Machine-learning estimates, not calculations

Formula, Functional, Remark, Interfacial work of separation [J/m²]
film of Im-3m Ta(100) on F-43m ScPtSb(110), surrogate r2SCAN+rVV10, this method failed a lab check: work of separation, 2.72
film of Pm-3m TmTl(111) on P-3m1 Rb2PtC2(11-20), surrogate r2SCAN+rVV10, this method failed a lab check: work of separation, 1.41